{"formula": "WRh3 on Ge(110)", "xc": "ML-r²SCAN with HSE06 band edges", "remark": "this method failed a lab check", "Schottky barrier Φ_n [eV]": 0.60}